| formula | space group | case | method | remark | result |
|---|---|---|---|---|---|
| Ba4La2InSnSb5 | P-4m2, No. 115 | - | ML-r²SCAN+rVV10 | - | estimated band gap 0.00 eV |
| amorphous SiO2/HfO2 with a mixed-oxide dipole layer (75% P, 25% In) | - | - | ML-DFT-r2SCAN | a learned potential made the glass; this method failed a lab check; the HfO2 is largely crystalline | threshold-voltage change (ΔVTH) -0.386 V |
| ScTi7Re21Ir3 | Pmn2_1, No. 31 | - | ML-DFT-r2SCAN | - | ΔHf -0.36 eV/atom |
| Fe52B35Ta6Zr7 glass | - | - | ML-DFT-r2SCAN | a learned potential made the glass; the modulus is about 15% above a fully relaxed glass's | Young modulus 199 GPa |
| PtTa8C4S8 | R-3m | - | ML-DFT-PBEsol | - | ΔHf -0.90 eV/atom |
| (110) Si9GeAs8 surface | P2/m, No. 10 | from the bulk band edges | ML-DFT-r2SCAN | - | VBM depth below vacuum 5.14 eV |
| BaAu4In4 | P4_2/nmc, No. 137 | - | ML-DFT-r2SCAN | - | estimated band gap 0.00 eV |
| PtZn4 | I4/m, No. 87 | one zinc and one platinum atom with their lattice sites swapped, charge: 0 | ML-DFT-r2SCAN | - | defect formation energy E_form of a closely spaced antisite pair 0.82 eV |
| TiN(001) on Ca-ended CaSnO3(010) (orthorhombic perovskite structure) | - | - | ML-r²SCAN+rVV10 with HSE06 band edges | - | n-type SBH -0.17 eV |
| 1L ZrSe3 on a RuO2(110) electrode | - | - | ML-r²SCAN+rVV10 | - | work per unit area to rigidly separate the interface 0.57 J m-2 |
| (001) MgHf3Pd2Al18 surface | Pmm2, No. 25 | - | ML-DFT-r2SCAN | - | r²SCAN ΔE_ads(N) -1.38 eV |
| rhombohedral RbLuSe2(0001) on top of tetragonal GeO2(100) | - | - | ML-r²SCAN+rVV10 with HSE06 band edges | - | valence-band edge of RbLuSe2 above that of GeO2 3.76 eV |
| fcc Cu(111)/rhombohedral BiFeO3(11-20) | - | - | ML-r²SCAN+rVV10 with HSE06 band edges | this method failed a lab check | n-type SBH 1.17 eV |
| Cs3CeU3S8 | R-3m, No. 166 | - | ML-DFT-HSE06 | - | estimated band gap 0.19 eV |
| RbF | Fm-3m, No. 225 | missing F atom | ML-DFT-HSE06 | further charges may be stable | (-1/0) charge transition level above the VBM 7.64 eV |
| Co3Ru2Ga | P4/mmm | - | ML-DFT-r2SCAN | - | bulk elastic modulus 208 GPa |
| CaMg3TlZn3Br15 | Cm, No. 8 | - | ML-DFT-r2SCAN | - | electron effective mass 1.07 m_e |
| P63/mmc Mg(10-11) on I-42d ZnSnP2(110) | - | - | ML-r²SCAN+rVV10 with HSE06 band edges | this method failed a lab check | n-type SBH 0.75 eV |
| NaUO2F2 | R-3, No. 148 | - | ML-r²SCAN+U | - | bulk elastic modulus 63 GPa |
| Mn2CoPt5 | R3m, No. 160 | - | ML-DFT-r2SCAN | - | plasma energy 4.30 eV |
| MgPd4Ni4 | I4/mmm, No. 139 | - | ML-DFT-r2SCAN | - | bulk elastic modulus 166 GPa |
| SrTeSe3 | P212121 | - | ML-DFT-r2SCAN | - | bulk elastic modulus 25.6 GPa |
| CaGeN2 | P2_12_12_1, No. 19 | N self-interstitial | ML-DFT-HSE06 | further charges may be stable | (0/+1) charge transition level above the VBM 1.33 eV |
| InxGa1−xAs (x = 0.75)/In0.25Al0.625Ga0.125As0.375Sb0.625 heterojunction, strained to InP (001) | - | - | ML-HSE06+SOC | this method failed a lab check | conduction-band edge of In0.25Al0.625Ga0.125As0.375Sb0.625 above that of In0.75Ga0.25As 1.12 eV |